Q: What does ML-r2SCAN+rVV10 give for the Mo2C(111) (ζ-Fe2N type)/Rh(001) interface?
A: The interfacial distance is 1.4 Å.

Q: What does ML-DFT-r2SCAN give for SrCo2Ga5 (Immm)?
A: The bulk modulus (K) is 67 GPa.

Task: estimate the ML-r2SCAN+rVV10 shifted to the HSE06 gap result for RbEr4Tl3S6O2 (R-3m).
Answer: refractive index at 589 nm (E ⊥ c) 2.7

Q: What does ML-DFT-r2SCAN give for Mn2Co2RhPtGa2 (P-4m2)?
A: The optical reflectivity R at 650 nm is 47 %.